Machine-learning estimates, not calculations

h-BN (P63/mmc), Sr on B's site next to interstitial K by surrogate HSE06 (remark: shallow levels aren't counted) → (0/-) CTL above the VBM 4.69 eV
CuAu-I ordered GaInAs2, tungsten-vacancy pair (WGa–VIn), alloy with ordered site occupancy by surrogate HSE06 (remark: shallow levels aren't counted) → (+/0) CTL above the VBM 0.13 eV
aluminium nitride (AlN), arsenic-arsenic pair (AsAl–AsN) by ML-HSE06 → binding energy of the complex for (As(Al)-As(N))^•• formed from As(Al)^•• + As(N)^× (isolated defects minus complex) 0.89 eV
aluminium arsenide (AlAs), interstitial tin (Sn(i)) diffusion, charge state 0 by estimated r2SCAN → migration barrier 1.06 eV
hafnium zirconate (HfZrO4) (Pc, #7), scandium-yttrium pair (ScHf–YZr), alloy with ordered site occupancy by surrogate HSE06 → binding energy of the complex for (Sc(Hf)-Y(Zr))′′ formed from Sc(Hf)′ + Y(Zr)′ (isolated defects minus complex) -0.14 eV
C (Fd-3m), Al on C's site next to interstitial Li by ML-HSE06 → binding energy of the complex for (Al(C)-Li(i))^× formed from Al(C)′ + Li(i)^• (isolated defects minus complex) 1.92 eV
tetragonal SrTiO3 (I4/mcm), B on Sr's site next to Sb on Ti's site by surrogate HSE06 → binding energy of the complex for neutral defects (isolated defects minus complex) 0.56 eV
monoclinic gallia, nitrogen-nickel pair (N(O)–Ni(i)) by surrogate HSE06 (remark: shallow levels aren't counted) → (+/0) CTL above the VBM 3.03 eV